Calculated results with some random noise added

{"compound": "zinc-blende SiGe", "system": "P_Si-V_Si complex, an ordered alloy", "method": "approximate HSE06", "remark": "P_Si–v_Si(+1) can rearrange into a lower defect; P_Si–v_Si can rearrange into a lower defect", "+1/0 transition level relative to the CBM (downward) [eV]": 0.73}
{"compound": "cubic diamond (C)", "system": "Mg_C-H_i complex", "method": "approximate HSE06", "ε(0/-1) − E_V [eV]": 1.59}
{"compound": "α-CaF2", "system": "Na_Ca-F_i pair", "method": "approximate HSE06", "-1/-2 charge-state transition energy above the VBM [eV]": 2.64}
{"compound": "SiC", "space_group": "F-43m", "system": "mobile interstitial N, q = 0, 3C, unpaired electrons: 1", "method": "approximate r2SCAN", "kinetic barrier to long-range diffusion (in all three dimensions) [eV]": 2.44}
{"compound": "InP", "system": "interstitial Hf atoms in charge state +4, zinc-blende", "method": "approximate r2SCAN", "migration barrier (in all three dimensions) [eV]": 2.92}
{"compound": "InGaZnO4", "space_group": "P2/m", "system": "nearest-neighbor pair of a F interstitial and substitutional Hf on the In sublattice, an ordered alloy", "method": "approximate HSE06", "remark": "Hf_In–F_i can rearrange into a lower defect; F_i can rearrange into a lower defect", "binding energy (positive if they attract) (Fermi level at mid-gap) [eV]": 0.51}
{"compound": "m-HfO2", "system": "Sr atom occupying a Hf site paired with a H atom at an interstitial site", "method": "approximate HSE06", "remark": "the host may rearrange around Sr_Hf–H_i(+2); a lower state of Sr_Hf–H_i(+2) may be missing; the host may rearrange around Sr_Hf–H_i(+1)", "ε(+2/+1) measured down from the conduction band edge [eV]": 5.57}
{"compound": "silicon", "system": "N substituting for Si paired with a Se atom occupying a Si site", "method": "approximate HSE06", "binding energy (positive if they attract) (N_Si(0) + Se_Si(0) → N_Si–Se_Si(0)) [eV]": 2.06}
{"compound": "argutite (GeO2)", "system": "nearest-neighbor pair of a H atom at an interstitial site and a vacant O site", "method": "approximate HSE06", "binding energy (Fermi level at the valence band's top) [eV]": -0.64}
{"compound": "zinc-blende CdTe", "system": "V_Cd defect in the first coordination shell of substitutional Ga on the Cd site", "method": "approximate HSE06", "E(+1/-1) − E_VBM [eV]": 0.99}
{"compound": "germanium", "system": "nearest-neighbor pair of a C atom occupying a Ge site and substitutional Bi on the Ge sublattice", "method": "approximate HSE06", "binding energy of the neutral pair [eV]": 0.74}
{"compound": "wurtzite GaN", "space_group": "P63mc", "system": "Mn-on-Ga substitution directly beside the Si-on-Ga substitution", "method": "approximate HSE06", "association energy for Mn_Ga(+1) + Si_Ga(+1) → Mn_Ga–Si_Ga(+2) [eV]": -0.24}
{"compound": "HfZrO4", "space_group": "Pc", "system": "Ti_Hf-Y_Zr complex, an ordered alloy", "method": "approximate HSE06", "binding energy of the complex formed via Ti_Hf(-2) + Y_Zr(-1) → Ti_Hf–Y_Zr(-3) [eV]": -0.41}
{"compound": "monoclinic ZrO2", "system": "substitutional Ta on the Zr sublattice next to a missing Zr atom", "method": "approximate HSE06", "remark": "the host may rearrange around Ta_Zr–v_Zr(0)", "0/-3 thermodynamic level (from VBM) [eV]": 2.12}
{"compound": "zinc-blende GaAs", "system": "B on the Ga sublattice next to the Se-on-As substitution", "method": "approximate HSE06", "neutral complex dissociation energy [eV]": -0.73}
{"compound": "cubic Sc2O3", "system": "Zr-on-Sc substitution immediately neighbouring the O monovacancy", "method": "approximate HSE06", "pair binding energy at total charge +1 [eV]": 0.31}
{"compound": "rhombohedral YOF", "system": "Ti_i, q = +4", "method": "approximate r2SCAN", "remark": "r2SCAN's barrier changed by +0.55 eV from the smaller supercell to the larger, so it may not be converged in the cell's size; In r2SCAN a form with the displaced host atom further from the guest, or the host further rearranged, lies up to 0.8 eV below the lowest compact form; In r2SCAN the search met a form with two or more host atoms on other elements' sites, 3.5 eV under the path's top; The r2SCAN search in 96 sites also met a path whose top is at only about 2.0 eV", "hopping barrier for long-range diffusion (within the (0 0 1) plane) [eV]": 2.76}
{"compound": "litharge-type SnO", "system": "S on the O site paired with a O vacancy [0]", "method": "approximate r2SCAN", "remark": "The lowest form's or the saddle's largest moves, in the smaller cell and then in HSE06, add up to over 0.8 Å, so HSE06's value is less sure", "migration barrier (within the (0 0 1) plane) [eV]": 1.73}
{"compound": "β-Ga2O3", "system": "N_O substitutional defect and C at a site normally held by O side by side", "method": "approximate HSE06", "remark": "C_O–N_O(+4) may not be converged; the host may rearrange around C_O–N_O(+4)", "CBM-referenced depth of ε(+4/+3) [eV]": 4.06}
{"compound": "hexagonal La2O3", "system": "K interstitial, q = +1", "method": "approximate r2SCAN", "diffusion barrier (within the (0 0 1) plane) [eV]": 1.36}
{"compound": "wurtzite AlN", "space_group": "P63mc", "system": "first-neighbour pair formed by substitutional Sc on the Al site and the Al monovacancy", "method": "approximate HSE06", "remark": "Sc_Al–v_Al can rearrange into a lower defect; v_Al can rearrange into a lower defect", "binding energy (positive if they attract) (Sc_Al(0) + v_Al(-3) → Sc_Al–v_Al(-3)) [eV]": 0.27}
{"compound": "α-quartz SiO2", "space_group": "P3221", "system": "Mg on Si's site next to N on O's site", "method": "approximate HSE06", "remark": "Mg_Si–N_O can rearrange into a lower defect; the host may rearrange around Mg_Si(+1); a lower state of Mg_Si(+1) may be missing", "binding energy of the complex formed via Mg_Si(+1) + N_O(+1) → Mg_Si–N_O(+2) [eV]": 4.46}
{"compound": "wurtzite ZnO", "system": "Ag_Zn-Sn_Zn complex", "method": "approximate HSE06", "binding energy (positive if they attract) (Fermi level at the valence band's top) [eV]": 0.18}
{"compound": "zircon-type ZrSiO4", "system": "1NN complex of N substituting for O with the P_Si substitutional defect", "method": "approximate HSE06", "remark": "N_O–P_Si(+5) may not be converged; the host may rearrange around N_O–P_Si(+3); the host may rearrange around N_O–P_Si(+5)", "+5/+3 ionization level above the VBM [eV]": 0.74}